These calculated values have been blurred a little, so none is exact

Q: What does approximate r2SCAN give for vacancy-mediated Ge_Si (V_Si partner) in the -2 charge state in SiC (4H, unpaired electrons: 2)?
A: The migration barrier (within the (0 0 1) plane) is 2.67 eV.

Task: estimate the approximate HSE06 result for In migration by the vacancy mechanism in Al2O3 (C2/m) (θ-phase, on Al's site, paired with a vacancy of Al, charge -3).
Answer: kinetic barrier to long-range diffusion (along [0 1 0]) 2.79 eV